# Surrogate-model predictions for materials that may not exist

We ran ML-r2SCAN meta-GGA on RuFeYGe2 (Pmmm, #47) and found that its plasma frequency is 2.2 eV.
When SiICl2 (C2/m, #12) is calculated with ML-r2SCAN meta-GGA, the mean electron mass is 1.3 m_e.
We ran ML-r2SCAN meta-GGA on Bi7Rb3O9Te3 (P6_3, #173) and found that its hole mass is 2.7 m_e.
We ran ML-r²SCAN on a learned potential's paths on interstitial aluminum diffusion in ordered In0.5Al0.5Sb (I-42d, #122) (ion charge: 3, path: the easiest) and found that its migration barrier is 0.8 eV.
We ran ML-r²SCAN with HSE06 band edges on copper-site magnesium in wurtzstannite copper zinc silicon selenide (growth conditions giving the lowest defect formation energy) (remark: further charges may be stable) and found that its formation energy with Fermi level in mid gap is 0.9 eV.
We ran ML-HSE06 hybrid DFT on SnTl2SiTe4 (P2_1/c, #14) and found that its electronic permittivity is 11.
We ran ML-r2SCAN meta-GGA on a dilute Ge dopant in bcc elemental chromium and found that its heat of solution from its element is 0.0 eV.
We ran ML-HSE06 hybrid DFT on PtCu2O3 (Pm, #6) and found that its electronic permittivity is 6.8.